Estimated by a model fitted to DFT

4H-silicon carbide, pair made of an oxygen-for-carbon substitution and an aluminum-for-carbon substitution by estimated HSE06 (remark: shallow levels aren't counted) -> trap level E_t − E_v (+1/+2) 0.47 eV
wurtzite BeO (space group P63mc), Fe on Be's site next to a vacancy of Be by ML-HSE06 (remark: shallow levels aren't counted) -> trap level E_t − E_v (-3/-2) 8.76 eV
gallium(III) nitride, pair made of a rhenium-for-gallium substitution and a carbon-for-gallium substitution by ML-estimated HSE06 (remark: shallow levels aren't counted) -> trap level E_t − E_v (+3/+4) 0.37 eV
o-hafnia (space group Pca21), pair made of a tin-for-hafnium substitution and a scandium-for-hafnium substitution by surrogate HSE06 (remark: shallow levels aren't counted) -> trap level E_t − E_v (0/+1) 0.55 eV
quartz (silicon dioxide) (space group P3221), pair made of a scandium-for-silicon substitution and a carbon-for-oxygen substitution by estimated HSE06 (remark: shallow levels aren't counted) -> trap level E_t − E_v (0/+1) 3.92 eV
bixbyite indium(III) oxide (space group Ia-3), pair made of a nickel-for-indium substitution and a niobium-for-indium substitution by ML-HSE06 (remark: shallow levels aren't counted) -> trap level E_t − E_v (+1/+2) 0.53 eV
zinc(II) oxide, pair made of the iron interstitial and a tin-for-zinc substitution by surrogate HSE06 (remark: shallow levels aren't counted) -> trap level E_t − E_v (+2/+3) 1.32 eV
magnesia, pair made of the iron interstitial and a nitrogen-for-oxygen substitution by ML-HSE06 (remark: shallow levels aren't counted) -> trap level E_t − E_v (-1/0) 5.56 eV